Estimated by a model fitted to DFT

ML-predicted HSE06 gives Mn on Al's site next to interstitial H in wurtzite AlN a charge-neutral pair binding energy of 3.09 eV.
ML-HSE06 predicts that one Fe atom in an interstitial position as a nearest neighbour of the Sn-on-Si substitution in silicon has a binding energy, neutral complex from neutral partners of -0.01 eV.
surrogate HSE06 predicts that a single Cl atom replacing C and the O_Si substitutional defect side by side in 3C-SiC has a binding energy (positive if they attract) (Cl_C(+1) + O_Si(0) + e⁻ → Cl_C–O_Si(0)) of 2.9 eV.
ML-HSE06 gives a Cr interstitial beside Y at a Ti site in anatase TiO2 (I41/amd) a binding energy (positive if they attract) (Y_Ti(-1) + Cr_i(0) → Y_Ti–Cr_i(-1)) of 0.18 eV.